Estimates for ideal, clean interfaces

Calculations on a ThNi$_2$ (0001)/CsPbF$_3$ (100) stack with estimated r²SCAN+rVV10 (remark: this method failed a lab check: work of separation) yield a work of separation W$_{sep}$ of 1.9 J/m2. Calculations on a Gd$_2$BiO$_2$ (001)/La$_2$BiO$_2$ (103) stack with estimated r²SCAN+rVV10 yield a work of separation W$_{sep}$ of 1.7 J/m2. Calculations on a GaSb (110)/AgInSe$_2$ (101) stack with estimated r²SCAN+rVV10 yield a work of separation W$_{sep}$ of 0.7 J/m2. Calculations on a Pr (0001)/cubic LaAlO$_3$ (110) stack with estimated r²SCAN+rVV10 (remark: this method failed a lab check: work of separation) yield a work of separation W$_{sep}$ of 1.5 J/m2. Calculations on a ThN (100)/Al (110) stack with estimated r²SCAN+rVV10 yield a work of separation W$_{sep}$ of 1.8 J/m2. With estimated r²SCAN+rVV10, we obtain for a hexagonal Co (0001)/CoSi$_2$ (110) stack a work of separation W$_{sep}$ of 4.4 J/m2. Calculations on a ScPt$_3$ (100)/Ba$_2$ZrO$_4$ (001) stack with estimated r²SCAN+rVV10 (remark: this method failed a lab check: work of separation) yield a work of separation W$_{sep}$ of 1.1 J/m2. With estimated r²SCAN+rVV10, we obtain for Al(001) on TiB(101) (FeB structure) (remark: this method has passed no lab check, and failed one on pairs that react) a work of separation W$_{sep}$ of 3.3 J/m2. Calculations on Im-3m Li(110) on R-3 MgTiO3(0001) with estimated r²SCAN+rVV10 (remark: this method failed a lab check: work of separation) yield a work of separation W$_{sep}$ of 2 J/m2. With estimated r²SCAN+rVV10, we obtain for a Sr$_2$Ru$_3$O$_{10}$ (10-1)/Nb$_2$C (011) stack a work of separation W$_{sep}$ of 4.1 J/m2. Calculations on a Cu$_2$GeTe$_3$ (010)/PrOBr (001) stack with estimated r²SCAN+rVV10 (remark: this method failed a lab check: work of separation) yield a work of separation W$_{sep}$ of 0.2 J/m2. Calculations on a MoP$_2$ (111)/SrTl (110) stack with estimated r²SCAN+rVV10 yield a work of separation W$_{sep}$ of 1.8 J/m2.